orthorhombic Lu$_{3}$TaO$_{7}$ (Pnma, No. 62) was studied in ML-r2SCAN meta-GGA, where its r2SCAN electronic dielectric constant equals 4.37.

monoclinic Na$_{3}$BiF$_{6}$ (0 0 1) (P2$_{1}$/c, No. 14) (from the bulk band edges) was studied in ML-HSE06 hybrid DFT, where its valence band maximum below the vacuum level equals 7.02 eV.

Within ML-r2SCAN meta-GGA, rhombohedral Ba$_{3}$W$_{2}$O$_{9}$ (R$\bar{3}$c, No. 167) (absolute temperature 300 K) is found to have an isotope-pure lattice thermal conductivity (LTC) of 1.43 W/mK.

Within ML-r2SCAN+U, tetragonal MnTe$_{4}$PbO$_{8}$ (2 1 0) (P4$_{2}$/mbc, No. 135) (from the bulk band edges) is found to have a valence band maximum below the vacuum level of 5.06 eV.

rhombohedral strontium nitride bromide (R$\bar{3}$m, No. 166) was studied in ML-HSE06 hybrid DFT, where its electronic contribution to the dielectric constant equals 4.34.

monoclinic Ba$_{3}$Sr$_{2}$CaS$_{6}$ (C2/m, No. 12) was studied in ML-r2SCAN and r2SCAN+rVV10, where its static dielectric constant ε$_{0}$ equals 11.9.

Within ML-r2SCAN with HSE06's shift, As$_{12}$P$_{27}$Se$_{20}$Si$_{41}$ glass (remark: a learned potential made the glass; this method failed a lab check) is found to have a predicted Tauc band gap of 1.48 eV.

Within ML-r2SCAN+rVV10, Zr$_{0.39}$Hf$_{0.35}$Sr$_{0.26}$O$_{1.74}$ glass (remark: a learned potential made the glass) is found to have a Young's modulus E of 108 GPa.

a Pb(111) coating on LiNbO$_{3}$(11$\bar{2}$0) was studied in ML-r2SCAN+rVV10 with HSE06 band edges, where its Schottky barrier to the conduction band equals 0.63 eV.

Within ML-r2SCAN with HSE06 band edges, a TiS contact on 6H-SiC(000$\bar{1}$) (remark: this method failed a lab check) is found to have a Schottky barrier to the conduction band of 0.69 eV.

Within ML-r2SCAN+D3, amorphous Si28S72 (remark: a learned potential made the glass) is found to have an energy of formation (E$_{form}$) of -0.56 eV per atom.

Within ML-r2SCAN with hybrid band edges, amorphous Al0.7Nb0.3O1.8 on monolayer WSe2 (remark: a learned potential made the glass; this method failed a lab check) is found to have an electron injection barrier of 0.44 eV.

monolayer MoSe2 on Mo(100) was studied in ML-r2SCAN+rVV10 with HSE06 band edges (remark: this method failed a lab check), where its Schottky barrier to the conduction band equals 0.75 eV.

Within ML-r2SCAN on a learned potential's paths, Tm$_{\mathrm{i}}$ migration in cubic Tm$_{3}$Sc$_{5}$O$_{12}$ (Ia$\bar{3}$d, No. 230) (ion charge: 3, path: the easiest) is found to have a diffusion barrier of 1.75 eV.

Within ML-r2SCAN meta-GGA, In3Cu10Ag2Ge3P24 (C2) is found to have a formation energy from the elements of -0.14 eV per atom.

Within ML-HSE06 hybrid DFT, a magnesium substitutional on neodymium in cubic neodymium sesquiselenide (Ia$\bar{3}$, No. 206) (remark: further charges may be stable; 4f levels left out) is found to have an acceptor ionization energy (-1/0) of 0.43 eV.